According to ML-r²SCAN, a neutral Cu-site vacancy (VCu) in monoclinic Li3Tl3Cu2Ga2S10 (No. 5) (under copper-rich conditions) has an E_f of 1.29 eV. According to ML-r²SCAN, a neutral N vacancy in La6IrPt2N (Amm2) (N-rich) has an E_f of 3.09 eV. At the ML-r²SCAN level, a neutral Ba-site vacancy (VBa) in monoclinic Ba2Ag3Sc (No. 12) (under barium-rich conditions) shows an E_f of 1.62 eV. At the ML-r²SCAN level, a neutral S vacancy in Ac6Al2Tl9Au3S14 (R3m) (S-rich) shows an E_f of 3.28 eV. At the ML-r²SCAN level, a neutral Fe-site vacancy (v(Fe)) in cubic Fe2V2O7 (No. 227) (under iron-rich conditions) shows an E_f of 2.80 eV. At the ML-r²SCAN level, a neutral S-site vacancy (VS) in cubic KZr4S8 (No. 216) (under sulfur-rich conditions) shows an E_f of 3.64 eV. At the ML-r²SCAN level, a neutral La-site vacancy (VLa) in tetragonal LaCoAu3 (No. 107) (under lanthanum-rich conditions) shows an E_f of 4.02 eV. According to ML-r²SCAN, a neutral Ni-site vacancy (VNi) in hexagonal FeNiGe (under nickel-rich conditions) has an E_f of 0.43 eV. According to ML-r²SCAN, a neutral Si vacancy in Mn2Pd4SiSn (R-3m) (Si-rich) has an E_f of 1.50 eV. At the ML-r²SCAN level, a neutral C-site vacancy (VC) in trigonal ZrTi2C3 (No. 164) (under carbon-rich conditions) shows an E_f of 0.54 eV. According to ML-r²SCAN+rVV10, a neutral Ag-site vacancy (VAg) in rhombohedral Ag4Sb7Se2S12 (No. 166) (under silver-rich conditions) has an E_f of 0.52 eV. According to ML-r²SCAN, a neutral O-site vacancy (VO) in cubic Cs2Te2O7 (No. 227) (under oxygen-rich conditions) has an E_f of 1.21 eV. At the ML-r²SCAN+rVV10 level, a neutral Pb-site vacancy (VPb) in trigonal PbSn2Se3 (No. 164) (under lead-rich conditions) shows an E_f of 0.69 eV. At the ML-r²SCAN level, a neutral In-site vacancy (VIn) in orthorhombic Rh2InSi (No. 62) (under indium-rich conditions) shows an E_f of 2.16 eV. At the ML-r²SCAN level, a neutral Lu-site vacancy (VLu) in triclinic Lu3Y5O12 (No. 1) (under lutetium-rich conditions) shows an E_f of 14.05 eV. According to ML-r²SCAN, a neutral O-site vacancy (VO) in orthorhombic CsAl2TlO4 (No. 19) (under oxygen-rich conditions) has an E_f of 5.77 eV.